## amorphous hafnium aluminum lanthanum oxide (Al/(Hf+Al+La) = 0.32, La/(Hf+Al+La) = 0.3)
ML-r2SCAN+rVV10 results
remark: a learned potential made the glass
energy of formation: -3.61 eV/atom

## amorphous gallium aluminum tantalum oxide (Al/(Ga+Al+Ta) = 0.32, Ta/(Ga+Al+Ta) = 0.3)
ML-r2SCAN+rVV10 results
remark: a learned potential made the glass
energy of formation: -2.71 eV/atom

## amorphous Ge27Bi5Se56Te12
ML-r2SCAN+rVV10 results
remark: a learned potential made the glass
energy of formation: -0.16 eV/atom

## amorphous bismuth silicon gallium zinc oxide (Si/(Bi+Si+Ga+Zn) = 0.25, Ga/(Bi+Si+Ga+Zn) = 0.12, Zn/(Bi+Si+Ga+Zn) = 0.08)
ML-r2SCAN+rVV10 results
remark: a learned potential made the glass
energy of formation: -1.89 eV/atom